* cubic Os3Ga4As3 (#229): ML-r2SCAN+rVV10 Young's modulus 210 GPa